Estimated by a model fitted to DFT

hexagonal WC(101̄0) grown on tetragonal Pd₄S(110)
functional: ML-estimated r2SCAN+rVV10
ideal work of separation: 3.58 J m-2

hexagonal Cr₂AlC(0001) grown on cubic HoTl(110)
functional: ML-estimated r2SCAN+rVV10
ideal work of separation: 3.28 J m-2